## Cu₄Zn₄MgHf₅ [P4/mmm]
ML-DFT (r2SCAN) results
compression modulus: 117 GPa

## GeTaO₄ [Amm2]
ML-r²SCAN+U results
compression modulus: 176 GPa